Properties predicted by machine learning.

ML-r2SCAN run on Ni2AlSi3 (C2221), neutral Si vacancy, Si-rich finished: formation energy = 1.36 eV
ML-r2SCAN run on Fe₂VGa (No. 164), neutral missing iron atom (Va_{Fe}), iron-rich environment finished: formation energy = 0.81 eV
ML-r2SCAN run on Zr₅TaGe₄ (No. 83), neutral missing germanium atom (VGe), germanium-rich environment finished: formation energy = 3.42 eV
ML-r2SCAN run on BaNi2Ge2 (I4/mmm), neutral Ge vacancy, Ge-rich finished: formation energy = 2.11 eV
ML-r2SCAN run on BiNb₇B₈O₃₂ (No. 121), neutral missing boron atom (VB), boron-rich environment finished: formation energy = 9.69 eV
ML-r2SCAN+rVV10 run on Cd₅Te₄S (No. 1), neutral missing tellurium atom (VTe), tellurium-rich environment finished: formation energy = 2.42 eV
ML-r2SCAN+U run on RaLaMnSbO₆ (No. 7), neutral missing oxygen atom (VO), oxygen-rich environment finished: formation energy = 4.18 eV
ML-r2SCAN run on TiHfN2 (I41/amd), neutral N vacancy, N-rich finished: formation energy = 3.26 eV
ML-r2SCAN+rVV10 run on TiGeTe₆ (No. 12), neutral missing titanium atom (VTi), titanium-rich environment finished: formation energy = 4.25 eV
ML-r2SCAN run on ScRuPdAl (No. 216), neutral missing palladium atom (VPd), palladium-rich environment finished: formation energy = 2.12 eV
ML-r2SCAN run on NdEuCuS₃ (No. 62), neutral missing neodymium atom (VNd), neodymium-rich environment finished: formation energy = 4.95 eV
ML-r2SCAN run on YScC₂ (No. 166), neutral missing carbon atom (VC), carbon-rich environment finished: formation energy = 0.31 eV
ML-r2SCAN run on TiPd₃Se₂F₁₈ (No. 2), neutral missing titanium atom (VTi), titanium-rich environment finished: formation energy = 14.18 eV
ML-r2SCAN run on Ag₂₄In₇BO₃₂ (No. 146), neutral missing oxygen atom (VO), oxygen-rich environment finished: formation energy = 0.13 eV
ML-r2SCAN run on Be₂Ta₃O₈ (No. 12), neutral missing oxygen atom (VO), oxygen-rich environment finished: formation energy = 5.90 eV
ML-r2SCAN run on Mg₆SnO₈ (No. 225), neutral missing tin atom (VSn), tin-rich environment finished: formation energy = 9.70 eV
ML-r2SCAN run on VCuO₃ (No. 161), neutral missing oxygen atom (Va_{O}), oxygen-rich environment finished: formation energy = 3.41 eV
ML-r2SCAN+rVV10 run on HgGa₄As₄S (No. 160), neutral missing sulfur atom (VS), sulfur-rich environment finished: formation energy = 1.77 eV
ML-r2SCAN run on Cu₂NiAl₃ (No. 194), neutral missing copper atom (VCu), copper-rich environment finished: formation energy = 0.50 eV
ML-r2SCAN+rVV10 run on LiSbSe₂ (No. 166), neutral missing selenium atom (VSe), selenium-rich environment finished: formation energy = 1.90 eV
ML-r2SCAN run on K₂HfO₃ (No. 63), neutral missing oxygen atom (VO), oxygen-rich environment finished: formation energy = 6.36 eV
ML-r2SCAN run on Ca₇Nb₈O₂₄ (No. 6), neutral missing oxygen atom (VO), oxygen-rich environment finished: formation energy = 6.13 eV
ML-r2SCAN+rVV10 run on NaCa2SbSe (P4/nmm), neutral Se vacancy, Se-rich finished: formation energy = 5.10 eV
ML-r2SCAN run on Cr2PtRh5 (I4/mmm), neutral Rh vacancy, Rh-rich finished: formation energy = 2.02 eV
ML-r2SCAN run on NiCu₂Au (No. 139), neutral missing gold atom (VAu), gold-rich environment finished: formation energy = 1.41 eV
ML-r2SCANh run on Cu₂Ga₂TeSe₃ (No. 5), neutral missing selenium atom (VSe), selenium-rich environment finished: formation energy = 2.86 eV
ML-r2SCAN run on Sr2GeO4 (Pna21), neutral Ge vacancy, Ge-rich finished: formation energy = 8.94 eV
ML-r2SCAN run on Ag2CdMnSe4 (Pmn21), neutral Mn vacancy, Mn-rich finished: formation energy = 3.37 eV
ML-r2SCAN run on Y₄TaGa₂SiTe₂ (No. 164), neutral missing silicon atom (VSi), silicon-rich environment finished: formation energy = 2.69 eV
ML-r2SCAN run on CaRu2P2 (I4/mmm), neutral P vacancy, P-rich finished: formation energy = 4.31 eV
ML-r2SCAN+rVV10 run on Fr₂AuI (No. 123), neutral missing gold atom (VAu), gold-rich environment finished: formation energy = 0.67 eV
ML-r2SCAN run on Li₁₆Gd₂TiSi₂O₁₇ (No. 14), neutral missing oxygen atom (VO), oxygen-rich environment finished: formation energy = 6.65 eV